Rough figures, taken from calculations and perturbed at random.

The segregation energy at the most favorable site for oxygen in gold at 550 K, according to approximate DFT (r2SCAN), is -0.76 eV.
Result for yttrium in palladium at 750 K, approximate DFT (r2SCAN) level, segregation energy at the most favorable site: about -0.9 eV.
Entry for zinc in silver at 550 K: approximate DFT (r2SCAN) segregation energy at the most favorable site = -0.1 eV.
Turning to titanium in iridium at 450 K, the approximate DFT (r2SCAN) segregation energy at the most favorable site amounts to -0.3 eV.
Applied to oxygen in palladium at 750 K, approximate DFT (r2SCAN) gives the segregation energy at the most favorable site as about -1.2 eV.
The approximate DFT (r2SCAN) prediction for the segregation energy at the most favorable site of tin in ruthenium at 450 K is -1.2 eV.
Q: What is the approximate DFT (r2SCAN) segregation energy at the most favorable site for lanthanum in palladium at 800 K? A: about -1.12 eV.
